Properties predicted by machine learning for possibly hypothetical materials (not simulated directly):

Crystal & Symmetry & Theory & Maximum effective transverse piezoelectric stress constant of a clamped thin film [C/m2] \\
\hline
Ag₃Cr₃TiS₈ & Cm, #8 & ML-DFT (r2SCAN) & 0.56 \\